Surrogate-model predictions for real and hypothetical materials (not first-principles results)

formula, symmetry, method, result
Sn3P4, P-43m, ML-r²SCAN+rVV10, "average lattice thermal conductivity κL at 300 K without isotope scattering (Boltzmann transport equation, r2SCAN) 20 W/m·K"
Be7Cd31S40Tl2 (011), P1, ML-DFT-r2SCAN, surface formation energy 0.5 J/m2